Surrogate-model predictions

surrogate HSE06 run on monoclinic HfO2 (P21/c), W on Hf's site next to interstitial Be (remark: shallow levels aren't counted) finished: (+/0) donor level above the valence band = 4.27 eV
ML-estimated HSE06 run on wurtzite AlN (P63mc), Ga on N's site next to Zn on Al's site (remark: shallow levels aren't counted) finished: (+/0) donor level above the valence band = 2.23 eV